Formula & Theory & Remark & Predicted band gap excluding tail states [eV] \\
\hline
amorphous Ge6As37Se57 & ML-r²SCAN+D3 & a learned potential made the glass & 1.72 \\